Calculated results with some random noise added

| Compound | Space group | Case | Functional | Remark | Result |
|---|---|---|---|---|---|
| monoclinic ZrO2 | P21/c | C on O's site next to Ca on Zr's site | approximate HSE06 | - | E(4−/2−) - E_VBM 3.64 eV |
| baddeleyite-type HfO2 | - | lithium at an interstitial site paired with barium substituting for hafnium | approximate HSE06 | the host may rearrange around Ba_Hf–Li_i(+1) | E(−/+) - E_VBM 1.11 eV |